Approximate values: calculated results with some random noise added.

If approximate r2SCAN+rVV10 with HSE06 band edges is used for Pnma Ni3B(011) on Fm-3m LiCl(100) (remark: this method failed a lab check: a barrier's change between two metals on one substrate), the resulting barrier height Φ$_{Bn}$ is about 3.6 eV.
If you need the band offset CBM(LaAlO$_3$) − CBM(Bi$_2$Te$_3$) for R-3c LaAlO3(01-12) on R-3m Bi2Te3(0001), approximate r2SCAN+rVV10 with HSE06 band edges gives about 4.23 eV.
Density functional theory with approximate HSE06 hybrid DFT puts the donor level (+/0) above E$_v$ for La on Hf's site next to N on O's site in monoclinic HfO2 (P21/c) (remark: La_Hf–N_O(+1) has rearranged away from the named sites; the host may rearrange around La_Hf–N_O(+1); La_Hf–N_O(0) has rearranged away from the named sites; the host may rearrange around La_Hf–N_O(0)) at about 1.85 eV.
For the band offset CBM(GeH) − CBM(PbI$_2$) for the 2D heterostructure GeH/PbI$_2$, the approximate r2SCAN+rVV10 with HSE06 band edges value is about 0.86 eV.
With approximate r2SCAN with hybrid band edges, the band offset VBM(AlGaAs$_2$) − VBM(Hf$_{0.8}$Pr$_{0.2}$O$_{1.63}$N$_{0.18}$) for the AlGaAs$_2$/a-Hf$_{0.8}$Pr$_{0.2}$O$_{1.63}$N$_{0.18}$ interface (remark: a learned potential made the glass; this method failed its lab check; 4f levels left out) is about 2.86 eV.
Our approximate HSE06 hybrid DFT estimate of the migration barrier for 3D percolation for migration of the Al interstitial in tetragonal STO (q=+3) is 0.30 eV.
For La-site Sr adjacent to La-site Y in hexagonal lanthana (P$\bar{3}$m1) (remark: the host may rearrange around Sr_La–Y_La(+1)), approximate HSE06 hybrid DFT gives the donor level (+/0) below E$_c$ as about 5.03 eV.
Approximate r2SCAN (Ansatz, unrelaxed, k points: 4) change in electron Schottky barrier height for substitutional As on Si site 9 (6 Ti and 3 Si neighbors) in the film of the amorphous Ti$_{0.50}$Si$_{0.50}$/Si contact (sample 1): about 0.07 eV.
At the approximate r2SCAN (Ansatz, on a learned potential's structure, mesh ang: 32) level, the GB segregation energy E$_{seg}$ per defect for a (21$\bar{3}$0) ruthenium grain boundary (form 2) containing an interstitial carbon impurity at position 1 is -1.08 eV.
Here the donor level (+/0) above E$_v$ for La-site Sr adjacent to an O vacancy defect in rhombohedral LAO (R$\bar{3}$c) is given by approximate r2SCAN meta-GGA as about 3.18 eV.
With the approximate r2SCAN meta-GGA functional, the E(solute at interface) − E(solute in bulk In$_{0.5}$Al$_{0.5}$As) for substitutional N on the As site at the In$_{0.5}$Al$_{0.5}$As/In$_{0.5}$Ga$_{0.5}$As(001) interface (0.72 × 10¹⁴ atoms per square centimeter) works out to 0.01 eV.
Note on the β-Al$_{0.5}$In$_{0.25}$Ga$_{1.25}$O$_3$–β-Al$_{0.5}$Ga$_{1.5}$O$_3$ heterointerface, strained to β-Ga$_2$O$_3$ (001): band offset CBM(β-Al$_{0.5}$Ga$_{1.5}$O$_3$) − CBM(β-Al$_{0.5}$In$_{0.25}$Ga$_{1.25}$O$_3$) with approximate dielectric-dependent hybrid+SOC is about 0.09 eV.
